Estimates for ideal, clean interfaces

formula; theory; remark; work of separation [J m⁻²]
cubic SrMg(100)/rock-salt NdSb(100) interface; ML-predicted r²SCAN+rVV10; -; 1
orthorhombic BaTiO₃(100)/tetragonal Cu₂HgGeS₄(001) interface; ML-predicted r²SCAN+rVV10; -; 0.9
CsCl-type NdCd(111)/CsCl-type PrHg(111) interface; ML-predicted r²SCAN+rVV10; -; 2.5
hexagonal Ho(0001)/monoclinic AlNbO₄(110) interface; ML-predicted r²SCAN+rVV10; this method failed a lab check: work of separation; 2.3